Estimates from a network trained on simulations for known or invented materials (not calculations)

formula & symmetry & case & functional & remark & result \\
\hline
Os(0001) on top of SiC(110) (zinc blende structure) & - & - & ML-r2SCAN+rVV10 & this method failed a lab check & work of separation 4.0 J/m2 \\
Co6Mg2C & Fm-3m & - & ML-HSE & - & estimated electronic band gap 0.0 eV \\
CuZn(110) on top of Ta2O5(100) (B-type pentoxide type) & - & - & ML-r2SCAN+rVV10 & this method failed a lab check & work of separation 0.7 J/m2 \\
Ca0.5Pb0.5GeO3/NaSbO3 on KTaO3(001) & - & - & an ML model of a dielectric-dependent hybrid+SOC & this method failed a lab check & electron barrier from Ca0.5Pb0.5GeO3 into NaSbO3 -0.2 eV \\
amorphous Ge80H20 at 1.901 g/cm³ & - & - & ML-r²SCAN & a learned potential made the glass & static dielectric constant 18 \\
CuCaTe2 & P63/m & - & ML-HSE & - & estimated electronic band gap 0.0 eV \\
Ti4Ba5S13 & I4/mmm & - & ML-r2SCAN+rVV10 & - & ΔE_f -2.0 eV atom⁻¹ \\
CoV5(010) surface & Cmmm & - & ML-RPBE & - & hydrogen adsorption energy calculated with the RPBE functional -0.8 eV \\
NiZnMgGeTe4 & P1 & - & ML-r2SCAN+rVV10 & - & estimated electronic band gap 0.4 eV \\
melt-quenched amorphous Si-B-Na-Al-O (cation ratio Si:B:Na:Al = 56:22:12:10) & - & - & ML-r2SCAN+rVV10 & a learned potential made the glass & density 2.2 g/cm3 \\
Ba2TaCr2 & Ibam & (130) surface & ML-r²SCAN & - & surface energy γ 0.4 J/m2 \\
β-Ga2O3/β-Al0.5In0.5GaO3 on a (010) β-Al1.5In0.5O3 substrate & - & - & an ML model of a dielectric-dependent hybrid+SOC & this method failed a lab check & hole barrier from β-Ga2O3 into β-Al0.5In0.5GaO3 -0.2 eV \\
Bi2Sr2Se5(100) surface & Pnma & - & ML-r2SCAN+rVV10 & - & ionization energy 5.4 eV \\
Hf3Ge2 on CdS(000-1) & - & - & ML-r²SCAN & - & interface energy E_int -0.5 J/m2 \\
AgSr2O3(100) surface & Cmcm & - & ML-r2SCAN+rVV10 & - & ionization energy 3.3 eV \\
SnBiKS3 & P21/m & - & ML-r2SCAN+rVV10 & - & electron effective mass m* 0.4 m_0 \\
Hf2ScN3(001) surface & Immm & - & ML-r²SCAN & - & surface energy γ 1.7 J/m2 \\
Mo2Nb3C & P4/nmm & interstitial C (C_i) diffusion, path: the easiest & ML-r2SCAN on a learned potential's paths & - & migration energy barrier 1.7 eV \\
CaBi(PO4)Cl2 & P21 & - & ML-r2SCAN+rVV10 & - & bulk modulus B_0 43 GPa \\
Ru/N-terminated diamond(110) stack & - & - & ML-r²SCAN & - & interface energy E_int 5.1 J/m2 \\
CuSb2F12 & P-1 & - & ML-r2SCAN and r2SCAN+rVV10 & - & static relative permittivity 4.8 \\
Sn/AlAs0.9375P0.0625 on a (110) Si0.5Ge0.5 substrate & - & - & ML-HSE06+SOC & this method failed a lab check & electron barrier from Sn into AlAs0.9375P0.0625 0.2 eV \\
Al2Te5 & Cmc21 & - & ML-HSE & - & estimated electronic band gap 1.5 eV \\
Imm2 Cu2GeTe3(101) on P-3m1 Ho2O2Se(0001) & - & - & ML-r2SCAN+rVV10 with HSE06 band edges & this method failed a lab check; 4f levels left out & n-SBH 1.8 eV \\
HfAl2CaO6 & P4/mmm & at 300 K & ML-r²SCAN & - & κ_L (isotopically pure) 8 W/m·K \\
CuRb2Cl4 & Cmce & - & ML-r2SCAN+rVV10 and HSE06 & - & clamped-ion dielectric permittivity ε(∞) 2.9 \\
LuLaO3 & Pnma & - & ML-r2SCAN+rVV10 & - & electron effective mass m* 5 m_0 \\
PdY(010) surface & Cmcm & - & ML-RPBE & - & *CH3 adsorption energy ΔE from RPBE 0.5 eV \\
Cu2NiGeO4 & Fmm2 & - & ML-r2SCAN+U & - & elastic shear modulus 37 GPa \\
Al2GeO5 & Amm2 & (111) surface & ML-r²SCAN & - & ionization energy 7.4 eV \\
Mg3Si12Sb2P2(0001) surface & R-3m & - & ML-r²SCAN & - & ionization energy 4.0 eV \\
monolayer MoSSe (S side down) on IrTe2 & - & - & ML-r2SCAN+rVV10 with HSE06 band edges & this method failed a lab check & n-SBH 0.6 eV \\